# Machine-learning estimates for real and hypothetical materials

With ML-r²SCAN+U, we obtain for CdCr3O13P3 [P2_1/m] a spacing of the two lowest conduction bands in the spin channel of the CBM of 0.06 eV.